# Neural-network predictions for real and hypothetical materials (not first-principles results)

With ML-r2SCAN+rVV10, we obtain for Tl5BrCl4 (R-3m) a DOS-weighted average phonon frequency ω_av of 75 1/cm.
Calculations on Hf5GeAs2PPt4 (R3) with ML-r2SCAN yield a DOS-weighted average phonon frequency ω_av of 143 1/cm.
With ML-r2SCAN+U, we obtain for Ca3CoMoO6 (P-1) a DOS-weighted average phonon frequency ω_av of 311 1/cm.
Calculations on Te2O3Cl2 (P-1) with ML-r2SCAN+rVV10 yield a DOS-weighted average phonon frequency ω_av of 274 1/cm.
Calculations on Nb2Cl5F5 (P63/mmc) with ML-r2SCAN+rVV10 yield a DOS-weighted average phonon frequency ω_av of 243 1/cm.
Calculations on Ge2OS (Pmn21) with ML-r2SCAN+rVV10 yield a DOS-weighted average phonon frequency ω_av of 236 1/cm.
Calculations on Cu2SnGeTe2Se2 (P-1) with ML-r2SCAN yield a DOS-weighted average phonon frequency ω_av of 121 1/cm.
With ML-r2SCAN, we obtain for LaAc3Sc4O12 (Pm) a DOS-weighted average phonon frequency ω_av of 304 1/cm.
With ML-r2SCAN, we obtain for SnSi3O8 (F222) a DOS-weighted average phonon frequency ω_av of 513 1/cm.
With ML-r2SCAN, we obtain for Li6La2Te3MoO18 (R-3c) a DOS-weighted average phonon frequency ω_av of 383 1/cm.
With ML-r2SCAN, we obtain for Mo3V (Pm-3n) a DOS-weighted average phonon frequency ω_av of 200 1/cm.
Calculations on Pt5Zn3 (Pbam) with ML-r2SCAN yield a DOS-weighted average phonon frequency ω_av of 128 1/cm.
Calculations on NaCdBS3 (Cc) with ML-r2SCAN+rVV10 yield a DOS-weighted average phonon frequency ω_av of 268 1/cm.
Calculations on Na2Li2H6Os (C2/c) with ML-r2SCAN yield a DOS-weighted average phonon frequency ω_av of 691 1/cm.
Calculations on Mg2AgSn (P4/mmm) with ML-r2SCAN yield a DOS-weighted average phonon frequency ω_av of 131 1/cm.
With ML-r2SCAN, we obtain for LaSi (Cmcm) a DOS-weighted average phonon frequency ω_av of 167 1/cm.